# A fitted model's guesses (not first-principles results)

Crystal  Symmetry  Case  Method  Remark  Result
Cu4Nd3Ge4  Immm  (010) slab  ML-RPBE  -  ΔE_O (RPBE) -1.3 eV
Al2MgC2  P-3m1  -  ML-r²SCAN  -  electron effective mass m* 0.4 m_e
Sc2Ba2S5  P2_1/m  (100) slab  ML-r²SCAN  -  ionization potential (IP) 4.9 eV
Mg3Zn3Cd2Te8  P-43m  (100) surface  an ML model of the study of adsorption in HSE06+D4 (starting from r2SCAN's structures)  -  ΔE_H* (HSE06+D4) 1.6 eV
Co4PN3  C2/m  -  ML-GGA-PBEsol  -  estimated band gap 0.0 eV
SbSe2  C2  -  ML-r2SCAN+rVV10  -  electron effective mass m* 0.3 m_e
Fm-3m TiN (100)/Fmmm Rb2P3 (111)  -  -  ML-r2SCAN+rVV10  this method failed a lab check  work of separation (WoS) 0.4 J/m²
Pt8Co5Li3  P4/mmm  -  ML-r²SCAN  -  Drude plasma energy ħΩ_p 5.5 eV